Task: estimate the ML-r2SCAN result for Nb3C [P6322].
Answer: K0 213 GPa

Task: estimate the ML-r2SCAN+rVV10 result for P6/mmm TaB2(10-12) grown on I4/mmm TiAl3(101) (remark: this method failed a lab check).
Answer: ideal work of separation 3.91 J m⁻²